Estimates, from a fitted model

# ML-estimated heat conductivity [W m⁻¹ K⁻¹]; ML-estimated mean atomic volume [Å^3]; ML-estimated highest phonon frequency [cm⁻¹]; ML-estimated volume modulus [GPa]; ML-estimated Debye characteristic temperature [kelvin]
LiY₀.₇₃Lu₀.₂₇F₄ is 4.36 11.84 488 83 404
tetragonal NaYI₄ (I4₁/a, #88) is 0.63 40.2 184 12.8 120
CuPt₆.₇₅Pd₀.₂₅ is 58 14.67 213 262 261
Ba₃O₆Si₂ is 2.05 16.59 933 75 330
Hg₃Se₂H₄O₁₁ is 1.31 12.35 2100 49.1 203
KSbSeCl2 is 0.69 30.1 269 17.9 168
Cu₀.₉₇Tl₀.₀₃AgS is 0.382 18.02 320 59 194
YTaSe₂O is 2.35 19.22 529 90 246
HfTe₀.₅₁S₁.₄₉ is 3.56 24.7 319 37.1 209
BrF (bromine monofluoride) is 1.32 21.9 485 9.6 144
NaTe is 0.98 32.0 191 17.5 170
LaCo₄P₁₂ is 9.0 14.35 476 150 615
Na₂CdSnTe₄ is 0.57 31.3 208 20.1 144
HfC₀.₆₇₉N₀.₂₉₁ is 44.3 12.35 592 260 548
Sr(HO)₂ is 8.1 11.96 3942 31.8 337
orthorhombic Pb₀.₆₆Sn₀.₃₄S (Pnma, #62) is 0.57 25.5 242 40.2 196
BaNi₀.₉₅Co₁.₀₅As₂ is 13.1 19.85 258 69 265
CuCo1.4Sn0.6S4 is 2.44 17.01 384 92 339
KFe2Se2 is 1.41 21.5 275 34.5 205
Ba₂.₈₈Ca₀.₀₃₆Fe₀.₀₅₄Mn₀.₀₃Al₂Si₃S₁₂ is 1.27 24.6 616 41.7 283
Li₁₇Fe₃Ge₆ is 3.63 15.06 440 40.3 395
MoO₁.₃₇Se₀.₆₃ is 17.3 13.97 643 105 373
NiH₂ (nickel dihydride) is 40.3 5.85 1176 144 589
Al₅La₃O₁₂ is 6.8 12.21 876 154 576